ML-r2SCAN meta-GGA predicts that triclinic Pb$_2$Hg$_2$Rb$_3$KS$_6$O$_2$ (P1, #1) has an electron effective mass m* of 0.48 m_0. ML-r2SCAN+D3 predicts that non-crystalline GeAsTeSeS (atomic ratio Ge:As:Te:Se:S = 14:37:30:6:13) (remark: a learned potential made the glass) has a predicted E$_{gap}$ (excl. tail states) of 1.24 eV.